Estimated by a model fitted to DFT

InP, +1 state of interstitially diffusing Al, zinc-blende / ML-predicted r2SCAN / energy barrier for diffusion (excluding formation): 1.26 eV